Estimates, from a fitted model

For each compound: ML-estimated melting point [kelvin]; ML-estimated heat conductivity [W/(m K)]; ML-estimated θ_D [K]; ML-estimated Young's modulus [GPa]; ML-estimated volume per atom [Å³]
Ca4P2S (space group Cmce, No. 64) 1781 2.1 386 80 24.3
Eu3Y2I12 957 0.64 124 23 42.3
Rb2Ga2GeMo3S8 1139 1.1 232 45 24.2
CClP 324 4.1 158 10 24.2
Ce3HfAg24Se20 1187 0.30 165 42 22.6
CsAlH4 (cesium aluminum hydride) 519 2.2 189 14 19.84
Ba4Ca3FeF16 1274 1.5 336 71 15.69
AlCe2 1031 5.2 181 52 28.5